According to ML-r2SCAN+rVV10, amorphous indium germanium tantalum oxide (Ge/(In+Ge+Ta) = 0.42, Ta/(In+Ge+Ta) = 0.11) (remark: a learned potential made the glass) has an average bond length d_avg of 2.004 angstrom. At the ML-r2SCAN+rVV10 level, amorphous lanthanum tellurium oxide (Te/(La+Te) = 0.44) (remark: a learned potential made the glass) shows an average bond length d_avg of 2.338 angstrom. According to ML-DFT (r2SCAN), Co-Mo-W amorphous alloy (33 at.% Mo and 4 at.% W, balance Co) (remark: a learned potential made the glass) has an average bond length d_avg of 2.631 angstrom. According to ML-r2SCAN+rVV10, amorphous aluminum zinc silicon strontium oxide (Zn/(Al+Zn+Si+Sr) = 0.28, Si/(Al+Zn+Si+Sr) = 0.12, Sr/(Al+Zn+Si+Sr) = 0.05) (remark: a learned potential made the glass) has an average bond length d_avg of 1.892 angstrom. According to ML-r2SCAN+rVV10, amorphous Nb58La38Hf4 oxide (remark: a learned potential made the glass) has an average bond length d_avg of 2.219 angstrom. According to ML-r2SCAN+rVV10, amorphous niobium silicon titanium oxide (Si/(Nb+Si+Ti) = 0.28, Ti/(Nb+Si+Ti) = 0.26) (remark: a learned potential made the glass) has an average bond length d_avg of 1.855 angstrom. According to ML-DFT (r2SCAN), Ni-Zr-Co amorphous alloy (28 at.% Zr and 21 at.% Co, balance Ni) (remark: a learned potential made the glass) has an average bond length d_avg of 2.679 angstrom. According to ML-r2SCAN+rVV10, amorphous Si80H20 at 2.260 g/cm³ (remark: a learned potential made the glass) has an average bond length d_avg of 2.335 angstrom.